Surrogate-model predictions

formula & functional & work of separation [J/m²] \\
\hline
Cd (0001)/TbZn (111) junction & estimated r2SCAN+rVV10 & 1.9 \\
Ta4AlC3 (0001)/Re (0001) junction & estimated r2SCAN+rVV10 & 5.52 \\